Values estimated by a neural network for known or invented materials (not calculations):

Calculations on crystalline Ta3WN4 on amorphous HfO2 with 4.5 O/nm² between them with ML-DFT (r2SCAN) (remark: a learned potential made the glass) yield an unrelaxed work of separation of 4.30 J/m2. Calculations on S on As's site in TaRuAs in F-43m with ML-hybrid DFT (HSE06) (remark: further charges may be stable) yield a trap level Et − Ev (0/-) of 1.40 eV. Calculations on the Ag(111)/RuO2(100) interface with ML-r2SCAN+rVV10 (remark: this method failed a lab check) yield a work of separation of 1.25 J/m2. With an ML model of a dielectric-dependent hybrid+SOC, we obtain for the BiScO3/AgNbO3 interface on NdGaO3(001) (remark: this method failed a lab check) a barrier height for electrons going from BiScO3 to AgNbO3 of -1.45 eV. With ML-DFT (r2SCAN), we obtain for B5CaH3O7 in Cmc21 a total (electronic + ionic) dielectric constant of 6.7. With ML-r2SCAN+rVV10, we obtain for F2H10OSe15 in P-1 a hole mass of 3.5 m_0. With ML-r2SCAN and r2SCAN+rVV10, we obtain for GeHfSe3 in Pnma a high-frequency dielectric constant of 9.0. Calculations on B2Lu2Na2O10Te in P21/c with ML-PBEsol+U yield a total (electronic + ionic) dielectric constant of 10.0. Calculations on the In0.125Al0.3125Ga0.5625As/In0.125Al0.6875Ga0.1875As0.5625Sb0.4375 interface on InP(110) with ML-HSE06+SOC (remark: this method failed a lab check) yield a barrier height for holes going from In0.125Al0.3125Ga0.5625As to In0.125Al0.6875Ga0.1875As0.5625Sb0.4375 of -0.15 eV. With ML-r2SCAN+U, with HSE06's ε∞, we obtain for FeMg3O4 in Pm-3m a total (electronic + ionic) dielectric constant of 11.2. With ML-DFT-PBEsol, we obtain for YZr4Ir5 in P4/mmm a ρ(300 K) of 26.2 micro-ohm cm. Calculations on niobium vacancy migration in Bi3Nb5 in I4/mcm (path: the easiest) with ML-r2SCAN on a learned potential's paths yield an Em of 1.50 eV.